Machine-learning estimates for known or invented materials:

ML-r²SCAN run on amorphous Ta78Zr12P10 (remark: a learned potential made the glass) finished: energy of formation from the elements = -0.06 eV atom⁻¹
ML-r²SCAN run on amorphous Sb76Sc24 oxide (remark: a learned potential made the glass) finished: form. energy = -2.15 eV atom⁻¹
ML-HSE06 with spin–orbit coupling run on GaAs/In0.125Ga0.875As0.625P0.375 on Ge(001) (remark: this method failed a lab check) finished: CBM of In0.125Ga0.875As0.625P0.375 relative to GaAs = 0.06 eV
ML-r2SCAN+rVV10 with HSE06 band edges run on BaSnO3(100) with a Bi2GeTe4(0001) overlayer finished: VBM of Bi2GeTe4 relative to BaSnO3 = 1.31 eV
ML-HSE06 run on moskvinite KNa2O15Si6Y finished: high-frequency dielectric constant ε_∞ = 2.35
ML-r2SCAN+rVV10 run on monolayer TiS3 on Co(0001) finished: ideal work of separation (unrelaxed) = 2.47 J m⁻²
ML-r²SCAN run on Cu, dilute-limit Sc incorporation finished: solution energy E_sol (elemental solute reference) = 0.03 eV
ML-r2SCAN+rVV10 run on (011) CdCsSe3Sm surface (space group #63), from the bulk band edges (remark: 4f levels left out) finished: ionization potential = 5.28 eV
ML-r2SCAN+rVV10 run on amorphous 40Y2O3-26.7Ta2O5-33.3ZrO2 (mol%) (remark: a learned potential made the glass) finished: energy of formation from the elements = -3.57 eV atom⁻¹
ML-r2SCAN+rVV10 with HSE06 band edges run on Pm-3m BaZrO3(100) on Cmce BaB2Se6(001) finished: VBM of BaZrO3 relative to BaB2Se6 = -0.38 eV
ML-r²SCAN run on a-SiO2/(Ac,Ra)O_x/a-HfO2 (Ac:Ra = 50:50 in the interlayer) (remark: a learned potential made the glass; this method failed a lab check; the HfO2 is largely crystalline) finished: V_th shift = -0.861 V
ML-r2SCAN with hybrid band edges run on La0.9Ca0.1O1.24N0.14/GaN (remark: a learned potential made the glass; this method failed a lab check) finished: CBM of La0.9Ca0.1O1.24N0.14 relative to GaN = 1.08 eV
ML-r2SCAN with HSE06's shift run on amorphous 79.8ZrO2-9.3Al2O3-10.9HfO2 (mol%) (remark: a learned potential made the glass; this method failed a lab check) finished: estimated Tauc band gap = 5.19 eV
ML-r²SCAN run on Ba2Rh2Si (space group C2/c) finished: estimated energy gap = 0.00 eV
ML-HSE06 run on F8Sb2Zn (space group #12) finished: high-frequency dielectric constant ε_∞ = 2.65
ML-r2SCAN with HSE06 band edges run on ordered Hg0.5Cd0.25Zn0.25S (space group #121), Au_Zn center, in the growth that favours it most (remark: further charges may be stable) finished: formation energy with the Fermi level at midgap = 0.86 eV
ML-r²SCAN run on TiCr2Bi3Se6 (space group P-1) finished: modulus of rigidity = 19.4 GPa
ML-r2SCAN+rVV10 run on BeF2(10-11)/cubic CdS(110) interface, fit 2 (remark: this method failed a lab check) finished: work of separation = 0.55 J m⁻²
ML-r2SCAN on a learned potential's paths run on Ag2InO2 (space group #166), vacancy-mediated oxygen self-diffusion, path: the easiest finished: activation energy for migration = 1.02 eV
ML-r2SCAN+rVV10 with HSE06 band edges run on monolayer ZrSe3 contacted by Ag(111) (remark: this method failed a lab check) finished: n-type barrier height = 0.32 eV
ML-r²SCAN run on (100) CdLa2Ru2 surface (space group #127) finished: specific surface energy = 0.87 J m⁻²
ML-r2SCAN+rVV10 run on Ag(111) on Hf-ended HfB2(0001) (aluminium diboride structure) (remark: this method failed a lab check) finished: work of separation = 3.31 J m⁻²
ML-r2SCAN+rVV10 run on amorphous 91.9SiO2-4.3Li2O-3.8P2O5 (mol%) (remark: a learned potential made the glass) finished: elastic modulus = 66 GPa
ML-r2SCAN+rVV10 run on CdCs2I6Sr (space group #32) finished: estimated energy gap = 3.05 eV